ML-r²SCAN+rVV10 gives Sb₄₈Te₃₁Se₂₁ glass (remark: a learned potential made the glass) a Young's modulus E of 21.7 GPa.
ML-r²SCAN+D3 predicts that As₄₈Ge₅Se₁₀S₃₇ glass (remark: a learned potential made the glass) has a per-atom formation energy of -0.03 eV atom⁻¹.
ML-HSE06 with spin–orbit coupling predicts that an In₀.₆₈₇₅Al₀.₃₁₂₅As₀.₃₇₅Sb₀.₆₂₅/Al₀.₈₁₂₅Ga₀.₁₈₇₅As₀.₁₈₇₅Sb₀.₈₁₂₅ heterostructure on a (001) In₀.₆₂₅Ga₀.₃₇₅Sb substrate (remark: this method failed a lab check) has a VBO (first layer − the second layer) of 0.00 eV.
ML-r²SCAN+rVV10 gives 1L-antimonene contacted by W(100) a work of separation without relaxation of 4.59 J/m2.
ML-DFT (r2SCAN) predicts that the a-SiO₂–crystalline NiW interface (remark: a learned potential made the glass; this method failed a lab check) has a Φ_m,eff of 4.36 eV.
ML-r²SCAN with HSE06 band edges gives In on Cd's site in Cd3ZnS4 [P-43m] (remark: further charges may be stable) a (0/+) defect level above the top of the valence band of 2.32 eV.
ML-HSE06 with spin–orbit coupling predicts that an AlAs₀.₉₃₇₅P₀.₀₆₂₅/Al₀.₇₅Ga₀.₂₅As heterostructure on a (110) GaAs substrate (remark: this method failed a lab check) has a VBO (first layer − the second layer) of -0.17 eV.
ML-r²SCAN+rVV10 predicts that 70.1PbO–13Bi₂O₃–9WO₃–7.9BaO glass (mol%) (remark: a learned potential made the glass) has a density of 7.94 g/cm3.
ML-DFT (r2SCAN) gives amorphous La80Nb20 oxide (remark: a learned potential made the glass) a DC dielectric constant of 25.6.
ML-hybrid DFT (HSE06) gives trigonal CaNiCoF₆ [P3̄1c] a predicted energy gap of 5.13 eV.
ML-r²SCAN+rVV10 predicts that orthorhombic LiGaC [Pnma] has a predicted energy gap of 0.98 eV.
ML-DFT (r2SCAN) gives a (100)-oriented cubic K₂NiFe(CN)₆ surface (from the bulk band edges) an IP of 6.12 eV.
ML-DFT (r2SCAN) gives tetragonal Na₂Li₃Ag₅Te₅ [P4̄2₁c] a modulus of elasticity in shear of 15.3 GPa.
ML-DFT (r2SCAN) gives rhombohedral CaMg₂Ga₂O₆ [R3] a high-frequency dielectric constant of 3.14.
ML-DFT (r2SCAN) gives trigonal Mg₂ZrTiO₆ [P3̄m1] an electron effective mass m* of 1.70 m_e.
ML-DFT (r2SCAN) gives trigonal NbLa₃C₂Sb₂ [P3m1] a predicted energy gap of 0.00 eV.